Estimates, from a fitted model

Columns: ML-estimated volume modulus [GPa]; ML-estimated total thermal conductivity [W/(cm K)]; ML-estimated indentation hardness [gigapascals]; ML-estimated formation enthalpy [eV/atom]; ML-estimated volume per atom [Å^3]
Fe2 Mn1 S7 Si2 | 52 0.0189 3.0 -0.78 19.40
P1 Pb1 Te3 | 28 0.0078 1.0 -0.16 31.5
Eu1 Ge1 Mg3 N4 | 120 0.053 10 -0.9 13.08
Cs2GdPCS3 | 24 0.0080 1.9 -1.2 29.3
Be1 Br4 Na2 | 16 0.0085 0.56 -1.6 27.4
Ce3 Sb4 (I-43d) | 65 0.0116 3.4 -1.1 29.9
LaMn0.13Ga0.87O3 | 170 0.0386 8 -3.0 11.95
Ba2 O13 Rb4 Sc2 Se2 | 67 0.0130 3.9 -2.4 16.30
Ag1 Mo9 Ni6 Y1 | 210 0.132 8 -0.07 14.70
R-3m Ge6As | 62 0.0395 5.3 0.02 22.0
Cl13 H1 Mo2 Sr1 | 14 0.0084 1.2 -1.2 25.9
Mg1 S4 Te1 | 27 0.0136 1.8 -0.56 23.8
C2 Os1 | 380 0.73 27 0.23 9.44
Fm-3m Mn0.8Cr0.2C | 240 0.125 19 -0.09 8.69
Li2 Zr1 | 34 0.252 1.0 0.05 20.6
Ca1 H9 Re1 | 29 0.0255 1.9 -0.20 9.06